ML estimates for materials that may not exist.

Q: What does ML-r²SCAN+rVV10 give for tetragonal BaO2(001) on top of tetragonal Sr2TiO4(001)?
A: The d_min (film–substrate) is 2.49 Å.

Task: estimate the ML-r²SCAN+rVV10 result for face-centered cubic Pt(111) on top of cubic Sc3InN(100).
Answer: d_min (film–substrate) 2.44 Å

Q: What does ML-r²SCAN+rVV10 give for Pm-3m ScPd3(111) on P4/nmm WO3(001)?
A: The d_min (film–substrate) is 2.04 Å.

Task: estimate the ML-r²SCAN+rVV10 result for tetragonal ZrSiS(001) on top of tetragonal InGaP2(100) [zincblende (110)].
Answer: d_min (film–substrate) 2.89 Å

Q: What does ML-r²SCAN+rVV10 give for Pm-3m ScPt3(110) on P4mm BaTiO3(110)?
A: The d_min (film–substrate) is 1.98 Å.

Task: estimate the ML-r²SCAN+rVV10 result for fcc Cu(110) on top of hexagonal TaB2(0001).
Answer: d_min (film–substrate) 2.43 Å

Task: estimate the ML-r²SCAN+rVV10 result for orthorhombic Ni2Si(001) on top of orthorhombic AlGaN2(010) [wurtzite (10-10)].
Answer: d_min (film–substrate) 1.79 Å

Task: estimate the ML-r²SCAN+rVV10 result for orthorhombic Rb2P3(111) on top of orthorhombic InPO4(010).
Answer: d_min (film–substrate) 2.50 Å

Q: What does ML-r²SCAN+rVV10 give for cubic RuAl(110) on top of orthorhombic MgB4(001)?
A: The d_min (film–substrate) is 2.08 Å.

Task: estimate the ML-r²SCAN+rVV10 result for rutile-type IrO2(100) on top of orthorhombic ScAlN2(100) [wurtzite (11-20)].
Answer: d_min (film–substrate) 1.77 Å

Q: What does ML-r²SCAN+rVV10 give for cubic Fe(110) on top of monoclinic ZnSiO3(010)?
A: The d_min (film–substrate) is 2.01 Å.

Task: estimate the ML-r²SCAN+rVV10 result for P4/nmm Ba2OTe(001) on Pnma YCuS2(100), fit 2.
Answer: d_min (film–substrate) 2.92 Å